# ML estimates for materials that may not exist (not simulated directly)

Formula & Functional & Remark & Young modulus [GPa] \\
\hline
amorphous AlAsSe (atomic ratio Al:As:Se = 30:24:46) & ML-r2SCAN+rVV10 & a learned potential made the glass & 33 \\
amorphous SbSeS (atomic ratio Sb:Se:S = 30:55:15) & ML-r2SCAN+rVV10 & a learned potential made the glass & 19 \\